Estimates for ideal, clean interfaces

[surrogate r2SCAN+rVV10] tetragonal BaNb4O6(001) deposited on tetragonal NbAs(001): work of separation per unit area = 2.7 J/m²
[surrogate r2SCAN+rVV10] I4/mmm MoSi2(001) on P6/mmm ZrB2(0001): work of separation per unit area = 4.7 J/m²
[surrogate r2SCAN+rVV10] CuZn(110) on YB6(111) (calcium hexaboride structure) (remark: this method has passed no lab check, and failed one on pairs that react): interface separation energy = 1.8 J/m²
[surrogate r2SCAN+rVV10] orthorhombic Fe3Al2Si4(010) deposited on cubic perovskite RbGeI3(110) (remark: this method failed a lab check: work of separation): work of separation per unit area = 1.2 J/m²
[surrogate r2SCAN+rVV10] P4/nmm HfSiS(001) on Fm-3m LiCl(100) (remark: this method failed a lab check: work of separation): work of separation per unit area = 0.6 J/m²
[surrogate r2SCAN+rVV10] ε-ZnO2H2(001) deposited on cubic BeS(111)B: work of separation per unit area = 1.3 J/m²
[surrogate r2SCAN+rVV10] hexagonal Ru7B3(10-10) deposited on D019 Ti3Al(10-10): work of separation per unit area = 5.8 J/m²
[surrogate r2SCAN+rVV10] P21/c Pd7Se2(001) on Pm-3m LuMg(100): work of separation per unit area = 4.8 J/m²
[surrogate r2SCAN+rVV10] trigonal Ag2F(01-11) deposited on cubic ZrRu(100): work of separation per unit area = 3.7 J/m²
[surrogate r2SCAN+rVV10] monoclinic CoGe(100) deposited on cubic Ta3Al2C(110): work of separation per unit area = 4.1 J/m²
[surrogate r2SCAN+rVV10] tetragonal Ti5Se4(110) deposited on cubic AlAs(110) (remark: this method failed a lab check: work of separation): work of separation per unit area = 0.6 J/m²
[surrogate r2SCAN+rVV10] P3121 BaZnO2(10-10) on R-3m CuRhO2(10-14): work of separation per unit area = 1.7 J/m²